Rough figures, taken from calculations and perturbed at random.

We report the approximate r2SCAN+rVV10 with HSE06 band edges valence band offset E_v(MoTeS) − E_v(GaSe) for gallium selenide/MoTeS bilayer (remark: this method failed a lab check: barrier for holes) as 0.4 eV.
Applied to H in an interstitial position (H_i) in cuprite copper(I) oxide (remark: the host may rearrange around H_i(-1)), approximate r2SCAN gives the (0/−) CTL above the VBM as about 1.07 eV.
With the approximate HSE06 functional, the migration energy barrier along the [0 0 1] direction for Ni diffusing interstitially in α-quartz germania (P3121, q = +1, unpaired electrons: 1) works out to about 0.1 eV.
Evaluating the conduction band offset E_c(Al0.0625Ga0.9375As) − E_c(In0.3125Ga0.6875As0.375P0.625) for the interface of In0.3125Ga0.6875As0.375P0.625 with AlxGa1−xAs (x = 0.0625) on a (001) GaAs substrate with approximate HSE06 + SOC gives about -0.07 eV.
